According to ML-r²SCAN shifted to the HSE06 gap, Al2Se2S8Cl2O3 (C2/m) has a static refractive index n(0) of 2.24.
According to ML-r²SCAN shifted to the HSE06 gap, NiAc4S7 (Cm) has a static refractive index n(0) of 2.42.
According to ML-r²SCAN shifted to the HSE06 gap, LaBaTlSi3O9 (Cc) has a static refractive index n(0) of 1.75.
At the ML-r²SCAN shifted to the HSE06 gap level, SnCsH2 (P1) shows a static refractive index n(0) of 2.17.
According to ML-r²SCAN shifted to the HSE06 gap, PuAlRa2O6 (P-1) has a static refractive index n(0) of 2.10.
At the ML-r²SCAN+rVV10 shifted to the HSE06 gap level, Sr2Sb2Te5 (Ima2) shows a static refractive index n(0) of 4.03.
According to ML-r²SCAN+rVV10 shifted to the HSE06 gap, C7H8N2O2 (Cc) has a static refractive index n(0) of 1.82.
At the ML-r²SCAN+U shifted to the HSE06 gap level, Nb2Ni2Se2O11 (P3121) shows a static refractive index n(0) of 2.08.
According to ML-r²SCAN+rVV10 shifted to the HSE06 gap, AuRb4Cl3 (Cmmm) has a static refractive index n(0) of 1.71.
At the ML-r²SCAN+rVV10 shifted to the HSE06 gap level, SmKGeSe4 (P2_1/m) shows a static refractive index n(0) of 2.41.
According to ML-r²SCAN shifted to the HSE06 gap, Na2TiAs2 (Ibam) has a static refractive index n(0) of 3.11.
At the ML-r²SCAN+rVV10 shifted to the HSE06 gap level, C20H32Ag2N6S6As2 (P-1) shows a static refractive index n(0) of 1.89.
At the ML-r²SCAN+rVV10 shifted to the HSE06 gap level, TlRbTeSe4 (Cm) shows a static refractive index n(0) of 3.13.
According to ML-r²SCAN+U+rVV10 shifted to the HSE06 gap, Mn2MgCs3Cl9 (R3m) has a static refractive index n(0) of 1.73.
According to ML-r²SCAN shifted to the HSE06 gap, KGe4PO11 (P-1) has a static refractive index n(0) of 1.69.
According to ML-r²SCAN+rVV10 shifted to the HSE06 gap, C4H9Br2NO2Pb2 (P-1) has a static refractive index n(0) of 1.92.
According to ML-r²SCAN+U shifted to the HSE06 gap, MgMnCuF8 (P42/mnm) has a static refractive index n(0) of 1.593.
According to ML-r²SCAN shifted to the HSE06 gap, FrAuNH3 (C2/c) has a static refractive index n(0) of 2.32.
At the ML-r²SCAN shifted to the HSE06 gap level, verneite (Al2Ca3Na2F14) shows a static refractive index n(0) of 1.407.
According to ML-r²SCAN+rVV10 shifted to the HSE06 gap, NbSrRbTe4 (P2_1/m) has a static refractive index n(0) of 2.67.
At the ML-r²SCAN+rVV10 shifted to the HSE06 gap level, MnN2F2 (C2/m) shows a static refractive index n(0) of 1.466.
At the ML-r²SCAN+rVV10 shifted to the HSE06 gap level, C28H18N4O2 (P-1) shows a static refractive index n(0) of 2.03.
At the ML-r²SCAN+rVV10 shifted to the HSE06 gap level, GaTlS2 (C2/c) shows a static refractive index n(0) of 2.57.
At the ML-r²SCAN shifted to the HSE06 gap level, Ca2WTeO8 (Pnc2) shows a static refractive index n(0) of 1.92.
According to ML-r²SCAN shifted to the HSE06 gap, FrOH·H2O (Amm2) has a static refractive index n(0) of 1.581.
According to ML-r²SCAN+rVV10 shifted to the HSE06 gap, B9H12Br2CuP4O3 (P-1) has a static refractive index n(0) of 1.84.
At the ML-r²SCAN shifted to the HSE06 gap level, ordered CaGe0.875Si0.125O3 (P-1) shows a static refractive index n(0) of 1.91.
At the ML-r²SCAN shifted to the HSE06 gap level, H2ThMo3O12 (C2/c) shows a static refractive index n(0) of 2.00.
According to ML-r²SCAN shifted to the HSE06 gap, Rb2NbOF5 (Cm) has a static refractive index n(0) of 1.543.
At the ML-r²SCAN shifted to the HSE06 gap level, Cu2MgSnS4 (I-4) shows a static refractive index n(0) of 2.66.
According to ML-r²SCAN shifted to the HSE06 gap with spin–orbit coupling, BiNO3 (C2/c) has a static refractive index n(0) of 2.17.
According to ML-r²SCAN shifted to the HSE06 gap, NbMgLaBaO6 (F-43m) has a static refractive index n(0) of 2.10.